amorphous Si0.7Ti0.3O2 on monolayer MoS2 was studied in ML-r2SCAN with hybrid band edges (remark: a learned potential made the glass; this method failed a lab check), where its conduction band offset (barrier for electrons) equals 1.58 eV. C$_{12}$H$_{14}$O$_5$S (P1) was studied in ML-PBE0, where its estimated band gap E$_g$ equals 5.55 eV. Within ML-r2SCAN, Sc$_3$Fe$_5$Si (20-21) (P-3m1) is found to have a surface energy of 2.11 J/m^2. La$_3$AsTe$_3$ (R3c) was studied in ML-r2SCAN+rVV10, where its G-modulus equals 31.4 GPa. Within ML-r2SCAN, Cs$_2$Sr$_2$Pt$_4$Se$_7$ (P4$_1$2$_1$2) is found to have a G-modulus of 12.9 GPa. Ba21Ag7Ge24 (P2) was studied in ML-r2SCAN, where its estimated band gap E$_g$ equals 0.00 eV. Within ML-r2SCAN, a neutral O vacancy defect in Y$_2$Sn$_2$O$_5$S$_2$ (I4/mmm) (oxygen chemical potential at its upper limit) is found to have an energy of formation of 4.21 eV. Within ML-r2SCAN+U, Sr$_4$TaNb$_3$Ge$_4$O$_{18}$ (01-13) (P-3c1) is found to have a surface energy of 0.68 J/m^2.